Rough figures, taken from calculations and perturbed at random

crystal; symmetry; system; theory; remark; result
4H-SiC; -; carbon vacancy; approximate HSE06; -; (−/2−) defect level above the top of the valence band 2.56 eV
polar orthorhombic HfO2; Pca21, #29; pair made of a zirconium-on-hafnium substitution and a hafnium vacancy; approximate HSE06; "the host may rearrange around Zr_Hf–v_Hf(-1); Zr_Hf–v_Hf can rearrange into a lower defect"; (−/2−) defect level above the top of the valence band 1.46 eV
fcc Ir; -; F_i migration; approximate r2SCAN; -; 3D migration energy barrier Em 1.08 eV
alpha-GaN; -; pair made of an iron-on-gallium substitution and a scandium-on-gallium substitution; approximate HSE06; -; complex binding energy for Fe_Ga^0 + Sc_Ga^0 + h⁺ → (Fe_Ga–Sc_Ga)^+ (positive if bound) 0.03 eV
β-Si3N4; P63/m; B on Si's site next to Hf on Si's site; approximate HSE06; some electrons of B_Si–Hf_Si(-2) may be the host's own; (−/2−) defect level above the top of the valence band 5.49 eV
rhombohedral LaAlO3; R-3c, #167; lanthanum vacancy; approximate HSE06; -; (0/−) defect level below the bottom of the conduction band 4.83 eV
ordered ferroelectric Hf0.5Zr0.5O2; -; N_i migration, 3- charge state; approximate r2SCAN; -; energy barrier for migration along [1 0 0] 0.69 eV
zinc blende Si0.5Ge0.5; F-43m, #216; pair made of a silicon vacancy and an interstitial hydrogen atom, chemically ordered alloy; approximate HSE06; -; complex binding energy for Fermi level at the conduction band minimum (positive if bound) 1.54 eV
diamond (C); -; pair made of a substitutional arsenic impurity and a native carbon interstitial; approximate HSE06; -; (+/0) defect level below the bottom of the conduction band 3.89 eV
monoclinic ZrO2; -; pair made of a hafnium-on-zirconium substitution and a zirconium vacancy; approximate HSE06; "the host may rearrange around Hf_Zr–v_Zr(0); Hf_Zr–v_Zr can rearrange into a lower defect; the host may rearrange around v_Zr(0); v_Zr can rearrange into a lower defect"; complex binding energy for Hf_Zr^0 + V_Zr^0 → (Hf_Zr–V_Zr)^0 (positive if bound) 0 eV
ZB InP; -; gallium-on-phosphorus substitution; approximate HSE06; -; (0/−) defect level above the top of the valence band 0.44 eV
β-Ga2O3; C2/m, #12; pair made of a carbon-on-oxygen substitution and a native gallium interstitial; approximate HSE06; C_O–Ga_i(+6) may not be converged; (6+/3+) defect level above the top of the valence band 1.8 eV